Please note that all values here are machine-learned estimates of the indicated method's results, not actual calculations or measurements. Some random noise has been added.

Property: work of separation (relaxed, with the impurity staying on whichever surface gives the lower energy); system: ZrO2-terminated BaZrO₃ (001) covered first with 1.2e15 atoms/cm² of O and then with Os (0001) (remark: this method failed a lab check: a work of adhesion's change between two substrates); ML-r²SCAN+rVV10 value: 0.81 J/m².
Question: For the O–Sc complex (O_N–Scᵢ) in c-boron nitride, what is the association energy (neutral pair from neutral constituents, positive means attraction) in ML-HSE? Answer: 2.58 eV.
In the case of an interface between Ta₀.₇La₀.₃O₂.₂ and Si (100) containing the O interstitial (remark: an idealized interface; a learned potential made the glass), the segregation energy (final minus initial energy as the dopant leaves the semiconductor interior for the best interface site) from ML-r²SCAN is -0.8 eV.
Estimated attachment energy (one extra neutral interstitial joining a neutral cluster, positive if bound) for the complex formed when an interstitial Hf atom joins the AlV complex in diamond-cubic germanium (Fd-3m) (ML-HSE): 2.6 eV.
